Surrogate-model predictions

* orthorhombic Ir3Si4 (100)/orthorhombic Y4C5 (100) interface: surrogate r2SCAN+rVV10 work of separation 2.47 J/m²
* Fm-3m Ir(110) on Pcca BiGaO3(010): surrogate r2SCAN+rVV10 (remark: this method failed a lab check: work of separation) work of separation 0.96 J/m²